## K$_2$GaN$_{12}$ (Pca2$_1$)
ML-DFT-r2SCAN results
r2SCAN E$_g$ w/o SOC: 3.1 eV

## NbK$_3$S$_4$ (I-43m)
ML-r2SCAN shifted to the HSE06 gap + spin-orbit coupling results
direct absorption edge (α = 10 μm⁻¹): 3.4 eV

## SnAuTe (Pca2$_1$)
ML-r2SCAN+rVV10 results
absorptive part of the interband relative permittivity at 0.5 eV: 37

## cubic RuAl(100)/cubic RbCl(100) interface
ML-r2SCAN+rVV10 with HSE06 band edges results
remark: this method failed a lab check
Φ$_{Bp}$: 4.7 eV

## In$_4$Y$_2$Se$_3$S$_6$ (P2$_1$/m), at T = 300 K
ML-r2SCAN+rVV10 results
percent of heat-carrying phonon scattering due to four-phonon processes: 16

## AlSc$_6$Ge$_2$ (P-62m)
ML-DFT-r2SCAN results
elastic anisotropy index Aᵁ: 0.3

## Sc3RuIr2Pd3 (Amm2)
ML-DFT-r2SCAN results
Poisson's coefficient ν: 0.33

## ZrAsS (P4/nmm)
ML-r2SCAN+rVV10 results
formation energy with SOC: -1.3 eV/atom

## Ga$_6$Pt$_3$Ag$_2$ (P-62m)
ML-DFT-r2SCAN results
crystal binding energy relative to isolated atoms: 4.0 eV/atom

## SnCaSe$_3$ (R3m), at T = 300 K
ML-r2SCAN+rVV10 results
lattice component of thermal conductivity (κ$_l$): 4 W m-1 K-1

## Cu$_4$Fe$_4$Te$_3$Se$_3$O$_2$ (P-1)
ML-r2SCAN and PBEsol+U results
ionic dielectric constant: 3.9

## NbMo3O11 (P21/m)
ML-r2SCAN+rVV10 results
spontaneous magnetization: 0.02 T